tetragonal As1 Cl8 Cs10 Mg1 in P4/mmm, tetragonal
functional: ML-r²SCAN+rVV10
volume: 41.5 Å³/atom

Sc4V2O11 in Cm
functional: ML-r2SCAN meta-GGA
largest longitudinal g: 61 mV m/N

HfRu5P in P4/mmm
functional: ML-r2SCAN meta-GGA
absorption of a small sphere in water (400 to 700 nm): 11.0 μm²/μm³

tetragonal Mg2 Mo1 O4 in P4₁22, tetragonal
functional: ML-r2SCAN meta-GGA
elastic constant (C12): 94 GPa

Sm2Co7P3 in P6/mmm
functional: ML-r2SCAN meta-GGA
remark: 4f moments left out
log moment slope with log volume: 1.91

orthorhombic Sn1 Sr2 in Pnma, orthorhombic
functional: ML-r2SCAN meta-GGA
interband ε2 (3 eV): 9.5

CaPdGa4 in Cmcm
functional: ML-r2SCAN meta-GGA
states at the Fermi level: 0.286 per eV per atom

HfN (001)–CoAl (110) interface
functional: ML-r²SCAN+rVV10
spacing: 2.36 Å

TiHg16 in Cmcm
functional: ML-r2SCAN meta-GGA
daylight through a 10 nm film: 15.3 %

tetragonal Nb1 Rh6 S8 Ta1 in P4̄m2, tetragonal, (1 1 0) slab, from the bulk band edges
functional: ML-r2SCAN meta-GGA
electron affinity: 4.17 eV

trigonal Ba2 Hf4 N9 Ni2 W2 in P3̄m1, trigonal
functional: ML-r2SCAN meta-GGA
spin polarisation at Fermi level: -16 %

monoclinic As3 Se6 Y7 in Cm, monoclinic
functional: ML-r²SCAN shifted to the HSE06 gap
estimated onset above band gap: 0.695 eV